Machine-learning estimates, not calculations

Task: estimate the ML-estimated HSE06 result for a complex of a single Be atom replacing Ga and substitutional Ba on the Ga site at nearest-neighbour separation in wurtzite GaN.
Answer: binding energy associated with Ba_Ga(+1) + Be_Ga(-1) → Ba_Ga–Be_Ga(0) 1.52 eV

Task: estimate the ML-estimated HSE06 result for a nearest-neighbor pair of selenium on the oxygen site and gallium in place of one zirconium atom in monoclinic ZrO2 (remark: shallow levels aren't counted).
Answer: thermodynamic +3/+1 level above the valence band 1.28 eV

Task: estimate the ML-HSE06 result for Ca on Hf's site next to Y on Hf's site in polar orthorhombic HfO2.
Answer: binding energy (positive if they attract) (Ca_Hf(0) + Y_Hf(0) → Ca_Hf–Y_Hf(0)) 0.61 eV

Task: estimate the ML-r2SCAN result for vacancy-mediated W_C (V_C partner), q = -1 in SiC (4H).
Answer: hopping barrier for long-range diffusion 4.09 eV

Q: What does estimated DFT-HSE06 give for the complex formed by an interstitial vanadium atom and an O-on-Al antisite defect in alpha-aluminum oxide?
A: The E_b (positive if bound) for (O(Al)–vanadium(i)) (q = -2) formed from O(Al) (q = -3) + vanadium(i) (q = +1) is 4.95 eV.

Q: What does ML-HSE06 give for the +2 state of the Re_Si–V_Si complex in Si (Fd-3m) (diamond-cubic)?
A: The activation energy for migration is 2.12 eV.

Q: What does surrogate r2SCAN give for mobile interstitial Sb in the -1 charge state in SnO2 (rutile)?
A: The migration barrier is 0.95 eV.

Q: What does ML-predicted HSE06 give for a nearest-neighbor pair of substitutional Si on the O sublattice and S in place of one O atom in β-Ga2O3 (remark: shallow levels aren't counted)?
A: The transition level above valence band (+2/0) is 2.42 eV.